Estimated by a model fitted to DFT

When Mn interstitial [0] in GaP in F-43m (zinc-blende) is calculated with ML-HSE06, the hopping barrier for long-range diffusion is 0.55 eV.

We ran ML-estimated HSE06 on the Sn_Ga substitutional defect immediately neighbouring the Na_i defect in hexagonal GaN and found that its pair binding energy for a Fermi level at the conduction band's bottom is -0.21 eV.